ML-r²SCAN gives Nb3W on amorphous Al2O3 (remark: a learned potential made the glass; this method failed a lab check) a metal gate effective work function of 3.9 eV.
ML-r²SCAN predicts that langasite-type BTGS(101̄0) surface (from the bulk band edges) has an ionisation energy of 6.6 eV.
ML-HSE06 gives triclinic C₁₂H₁₆Cl₂InS₄O₂ (P1̄, no. 2) an estimated band gap of 3.5 eV.
ML-r²SCAN with HSE06 band edges predicts that Fe incorporated on the Re sublattice (Fe_Re) in monoclinic Li₅ReO₆ (C2/m, no. 12) (at the allowed chemical potentials that minimize its formation energy) (remark: further charges may be stable) has a formation energy with the Fermi level at midgap of 1.7 eV.
ML-r²SCAN predicts that trigonal Sr₂Ca₃Mn₁₀Co₂₅ (P3̄m1, no. 164) has a bulk modulus B of 99 GPa.
ML-r²SCAN predicts that monoclinic Ba₃Sr₃Cu₄O₁₀ (C2/m, no. 12) (for T = 300 K) has a κ_lat without phonon-isotope scattering of 4 W/mK.
ML-HSE06 with spin–orbit coupling predicts that InAlP (31.25% In)/GaAsSb (31.25% Sb), strained to InP (001) (remark: this method failed a lab check) has a barrier height for holes going from the first layer to the second layer of -0.9 eV.
ML-r²SCAN+rVV10 predicts that rhombohedral RbBiTe₂(101̄4) surface (R3̄m, no. 166) has an ionisation energy of 4.7 eV.